# Approximate values from a learned model for materials that may not exist

Crystal & Symmetry & Case & Method & Remark & Result \\
\hline
Ag(111) contact on RuGa$_2$(111), fit 2 & - & - & ML-r²SCAN+rVV10 with HSE06 band edges & this method failed a lab check & n-type Schottky barrier height 0.9 eV \\
In0.375Al0.3125Ga0.3125P/GaAs0.5Sb0.5 on In0.6875Ga0.3125P(001) & - & - & ML-HSE06 with spin–orbit coupling & this method failed a lab check & E$_c$(GaAs$_{0.5}$Sb$_{0.5}$) - E$_c$(In$_{0.375}$Al$_{0.3125}$Ga$_{0.3125}$P) 0.0 eV \\
SnSe & Pnma & (011) surface, from the bulk band edges & ML-HSE & - & VBM depth below vacuum 4.9 eV \\
non-crystalline Bi$_2$O$_3$-Y$_2$O$_3$ (molar ratio 91:9) & - & - & ML-r²SCAN & a learned potential made the glass & static relative permittivity ε$_r$ 24 \\
AlInNa$_2$O$_6$Pb & I2$_1$2$_1$2$_1$, No. 24 & - & ML-r²SCAN & - & hole effective mass 4 mₑ \\
CoCr$_2$O$_4$(100) deposited on PdAs$_2$(100) & - & - & ML-r²SCAN+rVV10 & this method failed a lab check & work of separation W$_{sep}$ 1.5 J/m^2 \\
Cu$_{10}$Ge$_2$Hg$_5$Se$_{15}$Sn$_3$Te$_5$ & P$\bar{1}$, No. 2 & copper vacancy diffusion, ion charge: 1, path: the easiest & ML-HSE06 on a learned potential's paths & - & activation energy for migration 0.9 eV \\
Ag$_4$BaBi$_4$Sr$_3$(20$\bar{1}$) surface & C2/m, No. 12 & - & ML-r²SCAN+rVV10 & - & surface energy γ 0.7 J/m^2 \\
CaHfSb & P4/nmm & (001) surface & ML-r²SCAN+rVV10 & - & surface energy γ 0.6 J/m^2 \\
Ag$_2$I$_6$Zr & C2/m, No. 12 & - & ML-r²SCAN+D4 & - & estimated energy gap 1.5 eV \\
N$_6$Ta$_5$ & P6$_3$/mcm, No. 193 & V$_\text{N}^{0}$ defect, N-rich chemical potentials & ML-r²SCAN & - & E$_{form}$ 2.8 eV \\
non-crystalline Al$_2$O$_3$–SnO$_2$–ZrO$_2$ (34.2 mol% Al$_2$O$_3$, 51 mol% SnO$_2$, 14.8 mol% ZrO$_2$) & - & - & ML-r²SCAN+rVV10 & a learned potential made the glass & ΔE$_f$ -2.6 eV atom⁻¹ \\
amorphous Y33Sc26Si22Sr19 oxide & - & - & an ML model of a learned potential & - & mass density (ρ) 4.2 g cm⁻³ \\
non-crystalline SiO$_2$–MgO–La$_2$O$_3$ (73.8 mol% SiO$_2$, 19.3 mol% MgO, 7 mol% La$_2$O$_3$) & - & - & ML-r²SCAN & a learned potential made the glass & static relative permittivity ε$_r$ 7.3 \\
MnRhGe & P63/mmc & (10-12) surface & ML-r²SCAN & - & surface energy γ 1.3 J/m^2 \\
AlAsSb (Sb content 87.5%)–GaAsSb (Sb content 87.5%) heterointerface grown on InP(001) & - & - & ML-HSE06 with spin–orbit coupling & this method failed a lab check & E$_c$(GaAs$_{0.125}$Sb$_{0.875}$) - E$_c$(AlAs$_{0.125}$Sb$_{0.875}$) -0.1 eV \\